Machine-learning estimates, not calculations

{"compound": "Al(111) on Ta2C(01−12) (anti-CdI2 structure)", "method": "surrogate r2SCAN+rVV10", "remark": "this method has passed no lab check, and failed one on pairs that react", "ideal work of separation [J/m²]": 3.44}
{"compound": "Al(001) on Mo2N(100) (anti-anatase structure)", "method": "surrogate r2SCAN+rVV10", "remark": "this method has passed no lab check, and failed one on pairs that react", "ideal work of separation [J/m²]": 2.86}
{"compound": "BaZrO3(110) covered by YH2(110)", "method": "surrogate r2SCAN+rVV10", "remark": "this method failed a lab check: work of separation", "ideal work of separation [J/m²]": 1.36}
{"compound": "LaRu2(100) covered by Ni3Sn4(100)", "method": "surrogate r2SCAN+rVV10", "ideal work of separation [J/m²]": 2.99}
{"compound": "R-3m RbLuO2(0001) on P4/nmm ThOTe(001)", "method": "surrogate r2SCAN+rVV10", "ideal work of separation [J/m²]": 0.31}
{"compound": "Ta3B2(100) covered by Hf3AlN(010)", "method": "surrogate r2SCAN+rVV10", "ideal work of separation [J/m²]": 4.94}
{"compound": "GaF3(01-12) covered by Nb5Se4(110)", "method": "surrogate r2SCAN+rVV10", "remark": "this method failed a lab check: work of separation", "ideal work of separation [J/m²]": 0.62}
{"compound": "Ti3InN(100) covered by Ac(111)", "method": "surrogate r2SCAN+rVV10", "ideal work of separation [J/m²]": 2.02}